crystal  space group  system  method  WF [eV]
Fe3Pd4  C2/m  (10-1) surface  ML-r²SCAN  4.5